Estimated by a model fitted to DFT

1. IrGe4(10-11)/cubic La(111) junction: surrogate r²SCAN+rVV10 ideal work of separation (W_sep) 2.77 J m⁻²
2. PdHg(101)/LiCl(100) junction: surrogate r²SCAN+rVV10 (remark: this method failed a lab check: work of separation) ideal work of separation (W_sep) 0.37 J m⁻²
3. MgF2(110)/Ge(111) junction: surrogate r²SCAN+rVV10 ideal work of separation (W_sep) 0.52 J m⁻²
4. Nb(111)/LaRh(010) junction: surrogate r²SCAN+rVV10 ideal work of separation (W_sep) 2.47 J m⁻²
5. Pmn21 Ag3PS4(010) on I-42d CuGaSe2(101): surrogate r²SCAN+rVV10 ideal work of separation (W_sep) 0.36 J m⁻²
6. CuAu(101) deposited on CrB-type YSi(010): surrogate r²SCAN+rVV10 (remark: this method has passed no lab check, and failed one on pairs that react) separation work 2.31 J m⁻²
7. cubic TaN(100)/VB2(10-11) junction: surrogate r²SCAN+rVV10 ideal work of separation (W_sep) 3.17 J m⁻²
8. Im-3m Ir3Ge7(100) on Pnma YCuS2(100): surrogate r²SCAN+rVV10 (remark: this method failed a lab check: work of separation) ideal work of separation (W_sep) 0.98 J m⁻²
9. Hf(0001)/orthorhombic SrZrO3(001) junction: surrogate r²SCAN+rVV10 (remark: this method failed a lab check: work of separation) ideal work of separation (W_sep) 2.49 J m⁻²
10. CuAu3(111)/Mg(0001) junction: surrogate r²SCAN+rVV10 ideal work of separation (W_sep) 2.43 J m⁻²
11. Immm Ti3B4(001) on P41212 TeO2(101): surrogate r²SCAN+rVV10 (remark: this method failed a lab check: work of separation) ideal work of separation (W_sep) 3.38 J m⁻²
12. PrH2(110)/A15 W(110) junction: surrogate r²SCAN+rVV10 ideal work of separation (W_sep) 2.7 J m⁻²
13. VRh3(110)/LaSF(001) junction: surrogate r²SCAN+rVV10 (remark: this method failed a lab check: work of separation) ideal work of separation (W_sep) 1.97 J m⁻²
14. Ni(111)/TaON(100) junction: surrogate r²SCAN+rVV10 (remark: this method failed a lab check: work of separation) ideal work of separation (W_sep) 1.46 J m⁻²
15. Mo(110)/W2B(211) junction: surrogate r²SCAN+rVV10 ideal work of separation (W_sep) 5.93 J m⁻²
16. Ta2N(11-2-1)/CrB4(001) junction: surrogate r²SCAN+rVV10 ideal work of separation (W_sep) 4.46 J m⁻²
17. Au(111)/Hf3AlN(021) junction: surrogate r²SCAN+rVV10 ideal work of separation (W_sep) 3.91 J m⁻²
18. Hf2Ge(211)/Ti2AlN(0001) junction: surrogate r²SCAN+rVV10 ideal work of separation (W_sep) 4.12 J m⁻²
19. LiTl(111)/ScGe(111) junction: surrogate r²SCAN+rVV10 ideal work of separation (W_sep) 1.29 J m⁻²
20. zinc-blende BN(110)/Mg2Ge(111) junction: surrogate r²SCAN+rVV10 ideal work of separation (W_sep) 0.79 J m⁻²
21. I4/mcm Ba3SiO5(110) on Pbcm TlF(100): surrogate r²SCAN+rVV10 ideal work of separation (W_sep) 0.61 J m⁻²
22. P-3m1 HfTe2(0001) on F-43m GaAs(111)B: surrogate r²SCAN+rVV10 (remark: this method failed a lab check: work of separation) ideal work of separation (W_sep) 0.43 J m⁻²
23. Ni(110)/trigonal SiO2(10-11) junction: surrogate r²SCAN+rVV10 (remark: this method failed a lab check: work of separation) ideal work of separation (W_sep) 2.35 J m⁻²
24. Li2Te(111)/KH(100) junction: surrogate r²SCAN+rVV10 ideal work of separation (W_sep) 0.42 J m⁻²
25. Pm-3m ScRh3(100) on Cmcm TiSi2(010): surrogate r²SCAN+rVV10 ideal work of separation (W_sep) 5.3 J m⁻²
26. P4/mbm Ta3B2(111) on Fm-3m LaH2(111): surrogate r²SCAN+rVV10 ideal work of separation (W_sep) 2.37 J m⁻²
27. B13C2(01-12)/tetragonal YSi2(101) junction: surrogate r²SCAN+rVV10 ideal work of separation (W_sep) 2.93 J m⁻²
28. PbTe(111)/CsS(010) junction: surrogate r²SCAN+rVV10 ideal work of separation (W_sep) 0.31 J m⁻²
29. CoAl(110)/CoGe(100) junction: surrogate r²SCAN+rVV10 ideal work of separation (W_sep) 3.01 J m⁻²
30. Pd(100)/AgYTe2(001) junction: surrogate r²SCAN+rVV10 (remark: this method failed a lab check: work of separation) ideal work of separation (W_sep) 2.05 J m⁻²
31. YB2(11-20)/Zr3Ge(100) junction: surrogate r²SCAN+rVV10 ideal work of separation (W_sep) 3.3 J m⁻²
32. hexagonal NbN(10-10)/NaHF2(01-12) junction: surrogate r²SCAN+rVV10 (remark: this method failed a lab check: work of separation) ideal work of separation (W_sep) 0.5 J m⁻²